At the ML-DFT-r2SCAN level, Rh6Sn5Bi in P-6 shows an estimated band gap of 0.00 eV.